Surrogate-model predictions

[ML-estimated r²SCAN+rVV10] MoN(10-10)/body-centered cubic W(110) interface: work of interfacial separation = 4.88 J m⁻²
[ML-estimated r²SCAN+rVV10] Cs2HgO2(101)/cubic C(111) interface: work of interfacial separation = 0.4 J m⁻²
[ML-estimated r²SCAN+rVV10] ZrTe3(001)/Sr3SiO(100) interface (remark: this method failed a lab check: work of separation): work of interfacial separation = 1.15 J m⁻²
[ML-estimated r²SCAN+rVV10] WN(0001)/BaMg2As2(0001) interface (remark: this method failed a lab check: work of separation): work of interfacial separation = 2.19 J m⁻²
[ML-estimated r²SCAN+rVV10] Fm-3m Pt(100) on Pm-3m KTaO3(100) (remark: this method failed a lab check: work of separation): work of interfacial separation = 0.65 J m⁻²
[ML-estimated r²SCAN+rVV10] Imm2 Cu2SnTe3(010) on I4/mcm Ta5Si3(110): work of interfacial separation = 2.58 J m⁻²
[ML-estimated r²SCAN+rVV10] Li2ZrF6(10-10)/BeF2(10-10) interface: work of interfacial separation = 0.93 J m⁻²
[ML-estimated r²SCAN+rVV10] BAsO4(100)/KCl(100) interface: work of interfacial separation = 0.2 J m⁻²